Approximate values from a learned model:

- Zr5In3Se (space group P63/mcm, #193): ML-DFT (r2SCAN) ε″ (interband, 2 eV) 18
- KLuBeS3 (space group Cmcm, #63): ML-r²SCAN+rVV10 shifted to the HSE06 gap theoretical maximum power conversion efficiency of a 0.5 μm thick solar cell from direct absorption 0 %
- NaTaO3 (space group R3c, #161), at 300 K: ML-DFT (r2SCAN) lattice contribution to the thermal conductivity with 100 nm grains 4.3 W m⁻¹ K⁻¹
- C14H30N8O4Nb (space group P-1, #2): ML-r²SCAN+SOC r2SCAN gap with SOC 2.5 eV
- Ga6AgZn (space group C2/m, #12): ML-DFT (r2SCAN) largest principal value of ω_p 8.0 eV
- Eu5La3Mn4W4O24 (space group P1, #1): ML-r²SCAN+U energy offset ΔE to the next same-spin valence band 0.01 eV
- BaGa2Mn2 (space group Fddd, #70): ML-DFT (r2SCAN) largest phonon band gap 8 cm-1
- Sc2Ge2SeF13 (space group P-1): ML-r²SCAN+rVV10 shifted to the HSE06 gap estimated absorption threshold measured from the band-gap energy 0.09 eV
- Si9O4N7 (space group P21): ML-r²SCAN shifted to the HSE06 gap absorption coefficient at 589 nm from direct transitions 0 per μm
- film of Ge2As2Te5(0001) on Ca3BN3(110): ML-r²SCAN+rVV10 dipole potential step across the interface 1.6 eV
- Nb4Mo (space group I4/m, #87): ML-DFT (r2SCAN) ε″ (interband, 5 eV) 19
- LaTa3O9 (space group Pmmm, #47): ML-hybrid DFT (HSE06) estimated minimum direct band gap 4.1 eV
- Rb4PbO4 (space group P-1, #2), at 300 K: ML-DFT (r2SCAN) median heat-carrier speed 1.5 km/s
- Pb(001) on Sb2O3(100) (valentinite structure): ML-r²SCAN+rVV10 (remark: this method failed a lab check) contact angle 123 deg
- P-4m2 InGaP2(001) [zincblende (100)] on I-4 ZnAl2Se4(100): ML-r²SCAN+rVV10 minimum distance across the interface d_min 2.4 Å
- CdSc2B4O10 (space group P21/c, #14): ML-DFT (r2SCAN) S-wave velocity V_S 4.7 km/s
- Mg3Bi2Au2 (space group I213): ML-DFT (r2SCAN) R(650 nm) 63 %
- film of Co2MnSi(110) on AlGaAs2(001) [zincblende (100)]: ML-r²SCAN+rVV10 minimum distance across the interface d_min 2.3 Å
- Ga2S3 (space group Imm2, #44): ML-r²SCAN+SOC conduction-band spin splitting 0 meV
- K2LiPaSe4 (space group P2/m): ML-r²SCAN+rVV10 shifted to the HSE06 gap estimated absorption threshold measured from the band-gap energy 0.27 eV
- Y6PTe3Se2 (space group C2/m, #12): ML-r²SCAN+rVV10 ε″ (interband, 2 eV) 6.1
- Nb5Rh4Ni (space group P4/mmm, #123): ML-DFT (r2SCAN) resistivity–mean free path product along the best axis 6.1 ×10⁻¹⁶ Ω m²
- NdCrO3 (space group C2/c, #15): ML-r²SCAN+U (remark: 4f levels left out) estimated band-gap deformation potential dE_g/d ln V -0.2 eV
- SrCaCdP2 (space group Cmc21): ML-r²SCAN+rVV10 estimated min. direct gap (incl. SOC) 1.3 eV